These calculated values have been blurred a little, so none is exact

approximate HSE06 run on HfZrO4 (space group Pc), Ga at a Hf site next to Ti on the Hf site, an ordered alloy finished: fixed-charge binding energy for Ga_Hf(-1) + Ti_Hf(-2) → Ga_Hf–Ti_Hf(-3) = -0.52 eV
approximate r2SCAN run on zinc-blende CdTe, interstitially diffusing W, q = +1, unpaired electrons: 3 (remark: The search reached its limit of time before it had tried every likely hop, so a lower path is likelier than usual; If the spin changes on the way, to 5 unpaired electrons, the barrier in r2SCAN could be as low as 0.75 eV) finished: migration enthalpy (in all three dimensions) = 0.25 eV
approximate HSE06 run on wurtzite GaN (space group P63mc), Be occupying one Ga site immediately neighbouring interstitial H finished: binding energy for all-neutral constituents = 4.57 eV
approximate HSE06 run on monoclinic HfO2 (space group P21/c), sulfur in place of one oxygen atom next to silicon at a hafnium site (remark: the host may rearrange around S_O–Si_Hf(+8); S_O–Si_Hf(+8) may not be converged; S_O(+8) may not be converged; a level of S_O–Si_Hf may be missing) finished: association energy for S_O(+8) + Si_Hf(0) → S_O–Si_Hf(+8) = 3.25 eV
approximate HSE06 run on 3C-SiC (space group F-43m), V_C-V_C complex finished: binding energy of the neutral pair = 1.68 eV
approximate r2SCAN run on WS2 (space group P63/mmc), interstitial Al diffusion, bulk 2H, charge +1 (remark: r2SCAN's barrier changed by -0.12 eV from the smaller supercell to the larger, so it may not be converged in the cell's size) finished: activation energy for migration (within the (0 0 1) plane) = 1.65 eV
approximate HSE06 run on α-Al2O3, substitutional Ge on the Al sublattice paired with an Y_Al substitution finished: charge-neutral pair binding energy = 0.62 eV
approximate HSE06 run on BN (space group F-43m), C_B-O_N complex finished: location of ε(+2/+1) above the valence band edge = 2.11 eV